Output of a DFT surrogate for real and hypothetical materials (not first-principles results).

Within ML-r2SCAN+rVV10, trigonal Cs2Hg (No. 164) is found to have an estimated bandgap of 0.00 eV.
Within ML-DFT (r2SCAN), Ta10Si3B6 (P-6m2) is found to have an estimated bandgap of 0.00 eV.